Properties predicted by machine learning for materials that may not exist:

melt-quenched amorphous ZrO2-La2O3-Y2O3 (molar ratio 75:17.5:7.5); ML-r2SCAN meta-GGA (remark: a learned potential made the glass); DC dielectric constant 23.7